Machine-learning estimates, not calculations

Q: What does ML-r²SCAN+rVV10 give for tetragonal Pt<sub>2</sub>Si(100) deposited on cubic ZnTe(100) (remark: this method failed a lab check: work of separation)?
A: The work of separation is 1.29 J/m².

Task: estimate the ML-r²SCAN+rVV10 result for cubic TiC(100) deposited on hexagonal Hf(10-10).
Answer: work of separation 3.85 J/m²

Task: estimate the ML-r²SCAN+rVV10 result for Fd-3m HfMo2(110) on I4/mmm TaNi2(001).
Answer: work of separation 4.73 J/m²

Q: What does ML-r²SCAN+rVV10 give for hexagonal Ti<sub>2</sub>AlC(0001) deposited on rhombohedral TlBiTe<sub>2</sub>(01-12) (remark: this method failed a lab check: work of separation)?
A: The work of separation is 2.7 J/m².

Q: What does ML-r²SCAN+rVV10 give for P63/mmc Sc2O2S(0001) on R-3m NaInSe2(01-12)?
A: The work of separation is 0.22 J/m².

Task: estimate the ML-r²SCAN+rVV10 result for tetragonal KN<sub>3</sub>(001) deposited on tetragonal Cu<sub>2</sub>CdSiTe<sub>4</sub>(001).
Answer: work of separation 0.37 J/m²

Task: estimate the ML-r²SCAN+rVV10 result for the antifluorite-type Li<sub>2</sub>O(111)–TiAl(101) interface (remark: this method failed a lab check: a work of adhesion's change between two substrates).
Answer: work of separation 0.81 J/m²

Task: estimate the ML-r²SCAN+rVV10 result for hexagonal Tm(10-10) deposited on tetragonal Mo<sub>2</sub>B(001).
Answer: work of separation 3.72 J/m²

Task: estimate the ML-r²SCAN+rVV10 result for Pm-3m TbMg(100) on I4/mmm K2HgO2(001) (remark: this method failed a lab check: work of separation).
Answer: work of separation 2.14 J/m²

Q: What does ML-r²SCAN+rVV10 give for cubic LaNi<sub>2</sub>(111) deposited on rhombohedral KErS<sub>2</sub>(10-14) (remark: this method failed a lab check: work of separation)?
A: The work of separation is 1.25 J/m².

Q: What does ML-r²SCAN+rVV10 give for hexagonal V<sub>2</sub>AlC(0001) deposited on tetragonal Ta<sub>5</sub>Ge<sub>3</sub>(110)?
A: The work of separation is 5.25 J/m².

Task: estimate the ML-r²SCAN+rVV10 result for monoclinic Ni<sub>3</sub>Sn<sub>4</sub>(001) deposited on CsCl-type TbMg(100).
Answer: work of separation 2.78 J/m²